Values estimated by a neural network:

ML-DFT (r2SCAN) run on NaSmSiS₄ (P-1) finished: elastic tensor component C11 = 57 GPa
ML-DFT (r2SCAN) run on beta-NiB₄O₇(100) surface finished: energy of occupied surface states above the valence band maximum = 0.9 eV
ML-DFT (r2SCAN) run on CsMnIO₆ (P2/c) finished: splitting between the top valence band and the next same-spin band = 0.00 eV
ML-DFT (r2SCAN) run on Y₂ScCu₆ (P6/mmm) finished: solar absorptance αs (opaque) = 29 %